Machine-learning estimates for known or invented materials.

According to ML-r2SCAN + SOC, SnTe2O6 in No. 14 has a linear-in-k valence-band spin-splitting parameter of 0.0000 eV Å.
According to ML-r2SCAN + SOC, Sr3PtSe2 in Immm has a linear-in-k valence-band spin-splitting parameter of 0.0000 eV Å.
At the ML-r2SCAN + SOC level, Ca2ThGeB4O12 in No. 1 shows a linear-in-k valence-band spin-splitting parameter of 0.0922 eV Å.
At the ML-r2SCAN + SOC level, Cs2SnI2S in No. 12 shows a linear-in-k valence-band spin-splitting parameter of 0.0000 eV Å.
At the ML-r2SCAN + SOC level, Si2Te3Se in No. 82 shows a linear-in-k valence-band spin-splitting parameter of 0.3045 eV Å.
According to ML-r2SCAN + SOC, Ba2CaIn2P4 in No. 12 has a linear-in-k valence-band spin-splitting parameter of 0.0000 eV Å.
At the ML-r2SCAN + SOC level, LaAgTeSe in No. 29 shows a linear-in-k valence-band spin-splitting parameter of 0.2060 eV Å.
According to ML-r2SCAN + SOC, Cr3H9C6NO4 in C2 has a linear-in-k valence-band spin-splitting parameter of 0.0799 eV Å.
At the ML-r2SCAN + SOC level, C14H14CdCr2O5 in No. 2 shows a linear-in-k valence-band spin-splitting parameter of 0.0000 eV Å.
According to ML-r2SCAN + SOC, BaScCuHgTe5S2 in No. 63 has a linear-in-k valence-band spin-splitting parameter of 0.0000 eV Å.
At the ML-r2SCAN + SOC level, Tl2Re3S6 in No. 2 shows a linear-in-k valence-band spin-splitting parameter of 0.0000 eV Å.
According to ML-r2SCAN + SOC, TlH9S6N15F7 in I41/acd has a linear-in-k valence-band spin-splitting parameter of 0.0000 eV Å.
At the ML-r2SCAN + SOC level, BaYAgSe3 in C2/m shows a linear-in-k valence-band spin-splitting parameter of 0.0000 eV Å.
According to ML-r2SCAN + SOC, C17H17N3Bi in No. 15 has a linear-in-k valence-band spin-splitting parameter of 0.0000 eV Å.
At the ML-r2SCAN + SOC level, P13H12ClNO2 in No. 2 shows a linear-in-k valence-band spin-splitting parameter of 0.0000 eV Å.
According to ML-r2SCAN + SOC, BaTa2O6 in No. 12 has a linear-in-k valence-band spin-splitting parameter of 0.0000 eV Å.